# Estimates from a network trained on simulations for known or invented materials

Ccce AuSn4(001) on P3221 CaIr2P2(0001) by ML-r2SCAN+rVV10 with HSE06 band edges (remark: this method failed a lab check) -> electron barrier 0.41 eV
PdAg4Au (C2/m) by ML-DFT-r2SCAN -> estimated band gap 0.00 eV
As33S48Si19 glass by ML-DFT-HSE06 (remark: a learned potential made the glass) -> estimated gap without tail states 2.72 eV
Co3Al7O13Br (Cc) by ML-r2SCAN+U (remark: without LO-TO splitting) -> highest zone-center phonon 844 cm⁻¹
Ge33Si6Te61 glass by ML-r2SCAN with HSE06's shift (remark: a learned potential made the glass; this method failed a lab check) -> estimated Tauc gap 0.52 eV
Ba4AlNbO8 (Ima2) by ML-DFT-r2SCAN -> formation energy -3.11 eV per atom
Y in Ag at 450 K by ML-DFT-r2SCAN -> free energy of segregation to grain boundaries -0.45 eV
As29S71 glass by ML-r2SCAN+D3 (remark: a learned potential made the glass) -> formation energy -0.01 eV/atom
monoclinic Br1 Li1 O2 S1 (#11) by ML-r2SCAN+rVV10 -> shear modulus 13.3 GPa
NiCr on amorphous SiO2 by ML-DFT-r2SCAN (remark: a learned potential made the glass; this method failed a lab check) -> effective work function 4.27 eV
triclinic Mg5 O9 Sn1 Sr2 (#2) by ML-DFT-r2SCAN -> formation energy -2.75 eV per atom
tetragonal ordered Cd0.5Zn0.5S (#115), temperature: 300 by ML-DFT-r2SCAN -> mean lattice thermal conductivity with one isotope of each element at 300 K by the Boltzmann equation in r2SCAN 14.9 W/(m K)
monoclinic I1 N1 Sn2 (#15), (110) surface, from the bulk band edges by ML-DFT-HSE06 -> ionization energy 4.64 eV
cubic Ag1 Co2 Se4 (#227), (210) surface by ML-RPBE -> adsorption energy of H by RPBE 0.02 eV
monoclinic Cl2 H8 O4 Zn1 (#12) by ML-r2SCAN+rVV10 -> bulk modulus 28.6 GPa
SrB2O4 (Pbcn), (001) surface, from the bulk band edges by ML-DFT-HSE06 -> ionization energy 7.13 eV
WGa2 (I4/mmm), (112) surface by ML-DFT-r2SCAN -> surface energy 1.42 J/m²
orthorhombic La4 O4 Se3 (#38), S on the O site by ML-DFT-HSE06 (remark: further charges may be stable) -> transition level above valence band (+1/0) 0.14 eV
hexagonal Ca3 In1 N3 (#176), neutral In-site vacancy, In-rich by ML-DFT-r2SCAN -> formation energy 3.25 eV
rhombohedral Co1 Pb2 Si2 Ti1 (#166) by ML-DFT-PBEsol -> shear modulus 22.8 GPa
hexagonal In1 Sn1 Zr6 (#187) by ML-DFT-r2SCAN -> shear modulus 36.0 GPa
SiGe (Ge fraction 0.28125)/SiGe (Ge fraction 0.1875) heterostructure, pseudomorphic on Si0.75Ge0.25(110) by ML-HSE06 + SOC (remark: this method failed a lab check) -> hole barrier from the first layer into the second 0.08 eV
Zn4Se3S (P-43m), S on Zn's site by ML-r2SCAN with HSE06 band edges (remark: further charges may be stable) -> transition level above valence band (0/-1) 1.68 eV
trigonal Ba1 Nb1 O6 Sb1 (#163) by ML-DFT-r2SCAN -> bulk modulus 93 GPa